Surrogate-model predictions (not simulated directly)

Task: estimate the ML-r²SCAN+rVV10 with HSE06 band edges result for Au(111) on YTaO₄(1̄11).
Answer: φ_Bn 2.45 eV

Q: What does ML-r²SCAN+rVV10 with HSE06 band edges give for Pb(111) on MgWO4(010) (wolframite structure)?
A: The φ_Bn is 0.79 eV.

Q: What does ML-r²SCAN+rVV10 with HSE06 band edges give for Tl(0001) on GaN(11−20) (wurtzite structure)?
A: The φ_Bn is 1.12 eV.

Q: What does ML-r²SCAN+rVV10 with HSE06 band edges give for Pb(001) on La-ended La₂SiO₅(010)?
A: The φ_Bn is 2.48 eV.

Q: What does ML-r²SCAN+rVV10 with HSE06 band edges give for TiAl(101) on Nb₂O₅(110)?
A: The φ_Bn is 0.30 eV.

Task: estimate the ML-r²SCAN+rVV10 with HSE06 band edges result for Pb(001) on SrF₂(111).
Answer: φ_Bn 3.50 eV

Q: What does ML-r²SCAN+rVV10 with HSE06 band edges give for Ru(0001) on LiF(001)?
A: The φ_Bn is 6.47 eV.

Task: estimate the ML-r²SCAN+rVV10 with HSE06 band edges result for CoAl(110) on Y₂SiO₅(001).
Answer: φ_Bn 3.15 eV

Q: What does ML-r²SCAN+rVV10 with HSE06 band edges give for Ga(010) on LaScO₃(010)?
A: The φ_Bn is 2.60 eV.

Q: What does ML-r²SCAN+rVV10 with HSE06 band edges give for Ni(111) on Sc₂Si₂O₇(110)?
A: The φ_Bn is 2.07 eV.

Q: What does ML-r²SCAN+rVV10 with HSE06 band edges give for Au(001) on LiF(110)?
A: The φ_Bn is 6.49 eV.

Task: estimate the ML-r²SCAN+rVV10 with HSE06 band edges result for AgMg(110) on AlN(101̄0).
Answer: φ_Bn 2.94 eV

Task: estimate the ML-r²SCAN+rVV10 with HSE06 band edges result for AgMg(110) on LaScO₃(001).
Answer: φ_Bn 1.89 eV

Task: estimate the ML-r²SCAN+rVV10 with HSE06 band edges result for NiAl(110) on Sr-ended SrSnO₃(010).
Answer: φ_Bn 0.04 eV

Q: What does ML-r²SCAN+rVV10 with HSE06 band edges give for Zr(0001) on WO₃(1̄01)?
A: The φ_Bn is -0.01 eV.

Task: estimate the ML-r²SCAN+rVV10 with HSE06 band edges result for Al(001) on PbWO₄(101).
Answer: φ_Bn 1.41 eV

Task: estimate the ML-r²SCAN+rVV10 with HSE06 band edges result for Sc(0001) on Si₂N₂O(010).
Answer: φ_Bn 3.13 eV

Q: What does ML-r²SCAN+rVV10 with HSE06 band edges give for Al(111) on Si₂N₂O(010)?
A: The φ_Bn is 3.78 eV.

Task: estimate the ML-r²SCAN+rVV10 with HSE06 band edges result for Re(0001) on Si₂N₂O(110).
Answer: φ_Bn 4.09 eV

Task: estimate the ML-r²SCAN+rVV10 with HSE06 band edges result for Ba(110) on Nb₂O₅(111).
Answer: φ_Bn 0.24 eV

Q: What does ML-r²SCAN+rVV10 with HSE06 band edges give for CuPd(110) on HfO2(210) (polar orthorhombic hafnia structure)?
A: The φ_Bn is 3.07 eV.

Q: What does ML-r²SCAN+rVV10 with HSE06 band edges give for RuAl(110) on LiGaO2(100) (β-NaFeO2 structure)?
A: The φ_Bn is 1.55 eV.

Task: estimate the ML-r²SCAN+rVV10 with HSE06 band edges result for Cd(0001) on Sr-ended SrHfO₃(010).
Answer: φ_Bn 2.66 eV

Task: estimate the ML-r²SCAN+rVV10 with HSE06 band edges result for Sn(100) on BaWO₄(001).
Answer: φ_Bn 2.15 eV